Calculated results with some random noise added

compound; space group; system; functional; result
GaN; -; Be_Ga-V_N associate; approximate hybrid DFT (HSE06); pairing energy for (Be_Ga-V_N) (q = +2) from Be_Ga (q = -1) + V_N (q = +3) (isolated defects minus complex) 2.33 eV
ZrHfO4; Pc; Y_Hf-V_O associate, alloy with ordered site occupancy; approximate hybrid DFT (HSE06); pairing energy for (Y_Hf-V_O) (q = 0) from Y_Hf (q = -1) + V_O (q = +1) (isolated defects minus complex) 0.85 eV
4H-SiC; -; O_C-Ti_Si associate; approximate hybrid DFT (HSE06); pairing energy for neutral defects (isolated defects minus complex) 1.32 eV